ML estimates for known or invented materials (not first-principles results).

We ran an ML model of a learned potential on amorphous La46Sb45Al9 oxide and found that its density ρ is 5.2 g cm⁻³.

We ran ML-HSE on a (010)-oriented surface of Fe₂BaGeSe₆ (space group I222, #23) (from the bulk band edges) and found that its ionization energy is 6.3 eV.

We ran ML-HSE on a sulfur-for-oxygen substitution in Mg₂P₂O₇ (space group C2/m, #12) (remark: further charges may be stable) and found that its transition level ε(+/0) measured from the VBM is 1.6 eV.

We ran ML-r²SCAN on the Sb_Zn + Zn_Sb antisite pair in MnZn₃Sb₂O₆F₂ (space group P-3, #147) (charge: 0) and found that its energy cost of swapping two nearby atoms is 2.1 eV.

We ran ML-r2SCAN+rVV10 on CuCsCl₃ (space group C2/c, #15) (at 300 K) and found that its lattice thermal conductivity without isotope scattering is 0.6 W/mK.

When a (110)-oriented surface of Li₆O₅AsBr (space group F-43m, #216) (from the bulk band edges) is calculated with ML-r²SCAN, the ionization energy is 6.6 eV.

We ran ML-r2SCAN+U+rVV10 on Mo₃VMn₃Mg₃O₂₀ (space group C2/m, #12) and found that its bulk modulus is 90 GPa.

When a neutral Te vacancy in ScGaTe3 (space group Pnma) (Te-rich) is calculated with ML-HSE06+D3, the defect formation enthalpy ΔHf is 2.2 eV.

We ran ML-HSE06 on a learned potential's paths on H migration by the interstitial mechanism in C10H7NO2 (space group P-1) (charge: 2, path: the easiest) and found that its activation barrier for hopping is 0.6 eV.

We ran ML-r²SCAN on a (0001)-oriented surface of Cr₃Ta₂Ge (space group P6₃/mmc, #194) and found that its surface formation energy is 3.1 J m-2.

When amorphous Te-Si-Ga (21 at.% Si and 14 at.% Ga, balance Te) is calculated with ML-r2SCAN+rVV10 (remark: a learned potential made the glass), the density ρ is 4.7 g cm⁻³.

When CsTcO4 (space group I41/a) is calculated with ML-r²SCAN, the predicted energy gap is 4.0 eV.